Surrogate-model predictions

Calculations on a silver dopant on a gallium site next to a native gallium interstitial in alpha-GaN with estimated hybrid DFT (HSE06) (remark: shallow levels aren't counted) yield a double donor level (+1/+2) above E_v of 0.13 eV.

Calculations on lithium in an interstitial position next to manganese in an interstitial position in monoclinic HfO2 with ML-estimated hybrid DFT (HSE06) (remark: shallow levels aren't counted) yield a triple donor level (+2/+3) above E_v of 2.48 eV.

With ML-hybrid DFT (HSE06), we obtain for a tantalum dopant on a zirconium site next to a tungsten dopant on a zirconium site in monoclinic ZrO2 (P2_1/c) (remark: shallow levels aren't counted) a donor level (0/+1) above E_v of 4.51 eV.

With ML-estimated hybrid DFT (HSE06), we obtain for a strontium dopant on a hafnium site next to a tungsten dopant on a hafnium site in ordered Hf0.5Zr0.5O2 (Pc) (atomically ordered alloy) (remark: shallow levels aren't counted) a transition level (−5/−4) above E_v of 5.26 eV.

With ML-predicted hybrid DFT (HSE06), we obtain for Ta on Ga's site next to interstitial Ga in beta-Ga2O3 (C2/m) (remark: shallow levels aren't counted) a transition level (+3/+5) above E_v of 2.45 eV.

Calculations on an arsenic vacancy next to lithium in an interstitial position in cubic GaAs with ML-estimated hybrid DFT (HSE06) (remark: shallow levels aren't counted) yield a transition level (0/+2) above E_v of 0.52 eV.

Calculations on a calcium dopant on an indium site next to a gallium dopant on a phosphorus site in ZB InP with surrogate hybrid DFT (HSE06) (remark: shallow levels aren't counted) yield a donor level (0/+1) above E_v of 0.39 eV.

With ML-predicted hybrid DFT (HSE06), we obtain for a gallium dopant on a molybdenum site next to a rhenium dopant on a molybdenum site in molybdenite (MoS2) (P6_3/mmc) (remark: shallow levels aren't counted) a double acceptor level (−2/−1) above E_v of 0.89 eV.

With ML-predicted hybrid DFT (HSE06), we obtain for a carbon dopant on an oxygen site next to an yttrium dopant on a germanium site in alpha-quartz GeO2 (P3_121) (remark: shallow levels aren't counted) a triple donor level (+2/+3) above E_v of 1.76 eV.

With ML-predicted hybrid DFT (HSE06), we obtain for B on Sn's site next to Se on O's site in rutile SnO2 (P42/mnm) (remark: shallow levels aren't counted) a transition level (+1/+3) above E_v of 1.27 eV.

Calculations on beryllium in an interstitial position next to copper in an interstitial position in anatase TiO2 (I4_1/amd) with ML-estimated hybrid DFT (HSE06) (remark: shallow levels aren't counted) yield a transition level (+1/+3) above E_v of 3.65 eV.

Calculations on a germanium dopant on a silicon site next to a strontium dopant on a silicon site in alpha-quartz SiO2 with ML-estimated hybrid DFT (HSE06) (remark: shallow levels aren't counted) yield an acceptor level (−1/0) above E_v of 2.6 eV.